Neural-network predictions

crystal & space group & system & method & remark & result \\
\hline
amorphous Al0.38B0.28Ga0.22W0.12 & - & - & ML-DFT (r2SCAN) & a learned potential made the glass & formation energy 0.04 eV/atom \\
Ca5Rh6Ge6 & No. 47 & - & ML-DFT (r2SCAN) & - & phonon-limited resistivity at 300 K 48 μΩ cm \\
RaUC2 & No. 166 & - & ML-hybrid DFT (HSE06) & - & predicted band gap 0.00 eV \\
Ga2TiO5 & Cmcm & (101) surface & ML-DFT (r2SCAN) & - & ionization energy 7.11 eV \\